WMoLuYI2O8 (space group No. 2)
functional: ML-r²SCAN
conduction-band effective mass: 2.52 m0

amorphous Pr0.6Hf0.4O1.03N0.44 on 4H-SiC
functional: ML-r2SCAN with hybrid band edges
remark: a learned potential made the glass; this method failed a lab check; 4f levels left out
conduction-edge offset (Pr0.6Hf0.4O1.03N0.44 minus 4H-SiC): -0.01 eV

CoZn6BaO8 (space group No. 11)
functional: ML-r2SCAN+U
estimated bandgap energy: 1.28 eV

a-HfSiO4/crystalline Mo3Ta interface
functional: ML-r²SCAN
remark: a learned potential made the glass
unrelaxed work of adhesion: 1.85 J/m^2

cubic YMg(100) contact to hexagonal LaSeF(10-10)
functional: ML-r2SCAN+rVV10 with HSE06 band edges
remark: this method failed a lab check
n-SBH: -0.05 eV

ZnCu2K3F9 (space group No. 164), (01-12) surface plane
functional: ML-r²SCAN
E_surf: 0.43 J/m^2

Co2LaF7 (space group No. 4)
functional: ML-HSE
high-frequency dielectric constant: 2.34

ScInIrRhO6 (space group P-1)
functional: ML-r2SCAN+U and HSE06
high-frequency dielectric constant: 5.98

amorphous Zn85Hf15 oxide
functional: ML-r2SCAN+rVV10
remark: a learned potential made the glass
formation energy: -1.98 eV per atom

MgS0.125Se0.0625Te0.8125/Hg0.375Cd0.625S0.3125Te0.6875 on CdTe(110)
functional: ML-HSE06 with spin–orbit coupling
remark: this method failed a lab check
ΔEc (Hg0.375Cd0.625S0.3125Te0.6875 relative to MgS0.125Se0.0625Te0.8125): -1.50 eV

amorphous Nb0.8Ti0.2O1.46N0.63 on GaN
functional: ML-r2SCAN with hybrid band edges
remark: a learned potential made the glass; this method failed a lab check
conduction-edge offset (Nb0.8Ti0.2O1.46N0.63 minus GaN): 0.16 eV

KGe3P3 (space group C2/m)
functional: ML-r2SCAN+rVV10
hole mass: 0.77 m0

ScCo on c-BN(110)
functional: ML-r2SCAN with HSE06 band edges
remark: this method failed a lab check
n-SBH: 2.97 eV

TiRe on β-Ga2O3(001)
functional: ML-r²SCAN
interfacial energy σ: -0.92 J/m^2

C15H11IN2O3S (space group No. 2)
functional: ML-r2SCAN+rVV10
hole mass: 7.6 m0

Pb5CuCd2CrS9 (space group No. 156)
functional: ML-r2SCAN+rVV10
average linear thermal expansion coefficient at 300 K: 11.1 ppm/K

AlSr3As3 (space group No. 64), N atom occupying an As lattice site, optimal growth conditions for forming the defect
functional: ML-r2SCAN+rVV10 with HSE06 band edges
remark: further charges may be stable
defect formation energy at mid-gap: 1.34 eV

Ba6BiAsI3Cl (space group C2/m)
functional: ML-HSE
estimated bandgap energy: 0.00 eV

Be2K2Si8O19 (space group No. 5), at 300 kelvin
functional: ML-r²SCAN
monoisotopic lattice thermal conductivity: 2.00 W/(m·K)

NbNa2F6 (space group No. 2)
functional: ML-HSE
estimated bandgap energy: 2.34 eV

TlAlLi2F8 (space group No. 164)
functional: ML-r²SCAN
remark: without LO-TO splitting
highest-frequency Γ mode without LO–TO splitting: 666 1/cm

Ca5Si6Ni10Bi7 (space group No. 148)
functional: ML-r²SCAN
estimated bandgap energy: 0.00 eV

CaZrP2O8 (space group No. 119)
functional: ML-r²SCAN
high-frequency dielectric constant: 3.33

crystalline TiVN2 on amorphous HfO2
functional: ML-r²SCAN
remark: a learned potential made the glass; this method failed a lab check
effective work function: 3.88 eV

a-B0.8Sc0.2O1.4/4H-SiC gate stack
functional: ML-r2SCAN with hybrid band edges
remark: a learned potential made the glass; this method failed a lab check
conduction-edge offset (B0.8Sc0.2O1.4 minus 4H-SiC): 2.66 eV

amorphous Fe51P30B19
functional: ML-r²SCAN
remark: a learned potential made the glass
dens.: 6.04 g/cm3

Fm-3m VN(100) on F-43m InP(110)
functional: ML-r2SCAN+rVV10
remark: this method failed a lab check
separation work: 0.74 J/m^2

Au(111) deposited on MgF2(100) (rutile structure)
functional: ML-r2SCAN+rVV10 with HSE06 band edges
n-SBH: 3.25 eV

Sr5Co3F19 (space group Cm), (010) surface, from the bulk band edges
functional: ML-HSE
valence band maximum below the vacuum level: 9.32 eV

glassy bismuth titanium boron oxide (Ti/(Bi+Ti+B) = 0.2, B/(Bi+Ti+B) = 0.1)
functional: ML-r2SCAN+rVV10
remark: a learned potential made the glass
tensile modulus: 53 GPa

Ca6CuSiIrPd (space group P21/m)
functional: ML-r²SCAN
bulk elastic modulus: 40.3 GPa

CaCdZn2Te4 (space group I-42m)
functional: ML-r²SCAN
estimated bandgap energy: 1.76 eV